Approximate values from a learned model for known or invented materials (not simulated directly).

compound, symmetry, method, effective mass (holes) [m₀]
trigonal Cs3IO3Te, "P3, #143", ML-r²SCAN, 10.3
C11H11Br2NO5, P-1, ML-r²SCAN+rVV10, 8.4